A fitted model's guesses.

VRh5Zn in Cmmm by ML-DFT (r2SCAN) → reflectivity at 550 nm 72.6 %
Mn2AuInS4 in P3m1 by ML-DFT (r2SCAN) → reflectivity at 550 nm 25.5 %
Zr3Sc4Ag3W2 in P4/mmm by ML-DFT (r2SCAN) → reflectivity at 550 nm 53.3 %
VRh2N in P4/mmm by ML-DFT (r2SCAN) → reflectivity at 550 nm 66.4 %
Ni9In7Ga2 in P6/mmm by ML-DFT (r2SCAN) → reflectivity at 550 nm 50.3 %
Cu2IrMg6 in P-31m by ML-DFT (r2SCAN) → reflectivity at 550 nm 66.1 %
Mo3Al2Ge4 in C222 by ML-DFT (r2SCAN) → reflectivity at 550 nm 49.5 %
VCo6Ga in Amm2 by ML-DFT (r2SCAN) → reflectivity at 550 nm 62.5 %
K4Ca3Sm4CdN2 in Amm2 by ML-DFT (r2SCAN) → reflectivity at 550 nm 43.9 %
Ba2PdP3 in P21/c by ML-r²SCAN+rVV10 → reflectivity at 550 nm 35.7 %
TaCoBa in Pnma by ML-DFT (r2SCAN) → reflectivity at 550 nm 47.8 %
NpTiRhP2 in I-4m2 by ML-DFT (r2SCAN) → reflectivity at 550 nm 48.3 %
Ca6Au5Ge in Cmmm by ML-DFT (r2SCAN) → reflectivity at 550 nm 61.3 %
Ta3Mo3C in P21/m by ML-DFT (r2SCAN) → reflectivity at 550 nm 55.7 %
Zr3Rh4Si4 in Immm by ML-DFT (r2SCAN) → reflectivity at 550 nm 52.1 %
InPtSn in Cmcm by ML-DFT (r2SCAN) → reflectivity at 550 nm 57.2 %
MgZr5ScAlNi3Sn in Cm by ML-DFT (r2SCAN) → reflectivity at 550 nm 52.1 %
Lu2Mg4In2SiAu6 in I4mm by ML-DFT (r2SCAN) → reflectivity at 550 nm 64.1 %
Au3Cu3Zn2 in Pmmm by ML-DFT (r2SCAN) → reflectivity at 550 nm 64.6 %
Zr3ZnIn2 in P4/mmm by ML-DFT (r2SCAN) → reflectivity at 550 nm 45.5 %
CsNb2Ge2PtPb12 in P4mm by ML-DFT (r2SCAN) → reflectivity at 550 nm 58.3 %
Pt2Cu3Au2 in I4/m by ML-DFT (r2SCAN) → reflectivity at 550 nm 61.6 %
Au6GaSb in P4/mmm by ML-DFT (r2SCAN) → reflectivity at 550 nm 68.8 %
ScBiSbAs3 in P3 by ML-r²SCAN+rVV10 → reflectivity at 550 nm 55.4 %